Estimates, from a fitted model

# ML-estimated formation enthalpy [eV atom⁻¹]; ML-estimated average atomic volume [Å³ per atom]; ML-estimated highest Γ-point phonon frequency [cm⁻¹]; ML-estimated Debye temperature θ_D [kelvin]
B$_{5}$Pt$_{24}$ -0.09, 13.9, 526, 220
CoNd₀.₈O₂.₉₈₅Pr₀.₂ -2.58, 11.0, 672, 480
LiAgF$_{2}$ -2.12, 11.9, 408, 280
ScBr3 -1.99, 30, 283, 170
KAgS (Pnma) -0.80, 25, 252, 210
GdClTe -2.03, 28, 227, 210
Si$_{7}$H$_{8}$O -0.11, 15.4, 2120, 350
Br2O5 0.03, 15.9, 895, 220
HfGe$_{3}$ -0.43, 17.7, 236, 360
Ce2GaC3 -0.43, 16.8, 981, 330
As$_{2}$S$_{2}$O$_{11}$ -1.39, 11.8, 1236, 480
CsTlF$_{4}$ -2.33, 19.1, 464, 170
RuIr -0.04, 13.8, 203, 450
Mn2S7 -0.53, 20, 512, 320
Al10Cd3S18 -1.25, 22, 491, 320
Ti$_{2}$Ag$_{3}$ -0.02, 16.9, 266, 290